Estimated by a model fitted to DFT

Q: What does estimated r2SCAN+rVV10 give for a film of YIr$_{2}$(111) on Ru(0001)?
A: The work of separation is 3.96 J/m².

Q: What does estimated r2SCAN+rVV10 give for a film of MoP$_{2}$(111) on LaCd(100)?
A: The work of separation is 2.7 J/m².

Task: estimate the estimated r2SCAN+rVV10 result for a film of YB$_{2}$(10-10) on tetragonal GeO$_{2}$(110) (remark: this method failed a lab check: work of separation).
Answer: work of separation 2.48 J/m²

Q: What does estimated r2SCAN+rVV10 give for P4/nmm Ta2Se(001) on C2/m Ni3Sn4(20-1)?
A: The work of separation is 0.67 J/m².

Q: What does estimated r2SCAN+rVV10 give for a film of Ni$_{3}$Ge(110) on GaF$_{3}$(10-14) (remark: this method failed a lab check: work of separation)?
A: The work of separation is 1.2 J/m².

Q: What does estimated r2SCAN+rVV10 give for a film of TiW(110) [bcc (110)] on BaBiO$_{3}$(10-1) (remark: this method failed a lab check: work of separation)?
A: The work of separation is 4.25 J/m².

Q: What does estimated r2SCAN+rVV10 give for a film of ZrMo$_{2}$(111) on TiS$_{2}$(0001) (remark: this method failed a lab check: work of separation)?
A: The work of separation is 2.84 J/m².

Task: estimate the estimated r2SCAN+rVV10 result for Pnma PtGe(001) on Fm-3m Co2FeGa(100).
Answer: work of separation 3.01 J/m²